Estimates for ideal, clean interfaces

- Sb2Te(0001)/MoSi2(001) junction: ML-predicted r2SCAN+rVV10 work of separation 0.99 J m⁻²
- BaAgP(0001)/Li2PdO2(001) junction: ML-predicted r2SCAN+rVV10 work of separation 0.75 J m⁻²
- Pbam Ru5Si3(110) on F-43m YNiSb(110): ML-predicted r2SCAN+rVV10 (remark: this method failed a lab check: work of separation) work of separation 2.81 J m⁻²
- Fm-3m Ag(100) on P-421m BaTe3(100): ML-predicted r2SCAN+rVV10 (remark: this method failed a lab check: work of separation) work of separation 1.12 J m⁻²
- TiH2(101)/Nb3Ge(100) junction: ML-predicted r2SCAN+rVV10 work of separation 2.7 J m⁻²
- Cr3C2(001)/VNi3(101) junction: ML-predicted r2SCAN+rVV10 work of separation 5.13 J m⁻²
- Cs2Se3(010)/Ca3WO6(001) junction: ML-predicted r2SCAN+rVV10 work of separation 0.45 J m⁻²
- RbN3(100)/Ba2TiO4(001) junction: ML-predicted r2SCAN+rVV10 work of separation 0.57 J m⁻²
- NiSb(10-10)/VRh3(110) junction: ML-predicted r2SCAN+rVV10 work of separation 4.25 J m⁻²
- CoPt(100)/Cu3PSe4(010) junction: ML-predicted r2SCAN+rVV10 (remark: this method failed a lab check: work of separation) work of separation 2.19 J m⁻²
- In(101)/W2B(101) interface: ML-predicted r2SCAN+rVV10 (remark: this method has passed no lab check, and failed one on pairs that react) work of separation 2.84 J m⁻²
- Cu2HgSiTe4(110)/InAs(110) junction: ML-predicted r2SCAN+rVV10 work of separation 0.69 J m⁻²